Estimated by a model fitted to DFT

Within ML-HSE06, the Nb_In substitutional defect with Re occupying one In site as its nearest neighbour in CuAu-I ordered InGaAs2 (P-4m2) (an ordered alloy) (remark: shallow levels aren't counted) is found to have a depth of the +2/+1 level below the CBM of 0.51 eV. An extra, interstitial K atom beside a Cu atom occupying a Ga site in zinc-blende GaAs was studied in estimated HSE06 (remark: shallow levels aren't counted), where its charge transition level (0/-1) below the conduction band minimum equals 1.17 eV.